Surrogate-model predictions

Fddd TiSi2(111) on Pm-3m TmAu(100) / ML-estimated r2SCAN+rVV10 / work of separation 2.9 J/m²
ScGe (111) [Cmcm]/TiSe (10-10) [P63/mmc] stack / ML-estimated r2SCAN+rVV10 / work of separation 1.1 J/m²
Pt (110) [Fm-3m]/Mn2Au (001) [I4/mmm] stack / ML-estimated r2SCAN+rVV10 / work of separation 4.9 J/m²
P-3m1 Ta2C(01-11) on Pm-3m PrCd(110) / ML-estimated r2SCAN+rVV10 / work of separation 2.5 J/m²
BaNiF6 (11-20) [R-3m]/Al4C3 (0001) [R-3m] stack / ML-estimated r2SCAN+rVV10 / work of separation 1.8 J/m²
Im-3m W(111) on P4/mmm CoPt(001) / ML-estimated r2SCAN+rVV10 / work of separation 5.2 J/m²
NiSi2 (110) [Fm-3m]/Rb2HgO2 (001) [I4/mmm] stack / ML-estimated r2SCAN+rVV10 (remark: this method failed a lab check: work of separation) / work of separation 0.4 J/m²
WB2 (0001) [P63/mmc]/BaAu2O4 (110) [I41/a] stack / ML-estimated r2SCAN+rVV10 (remark: this method failed a lab check: work of separation) / work of separation 3.9 J/m²